ML-r²SCAN predicts that monoclinic Sc$_2$TmAlO$_6$ (P2$_1$/c) (remark: without LO-TO splitting) has a top zone-centre optical mode of 702 cm^-1.
ML-r²SCAN predicts that amorphous K65Ca19P16 oxide (remark: a learned potential made the glass) has a static k value of 9.5.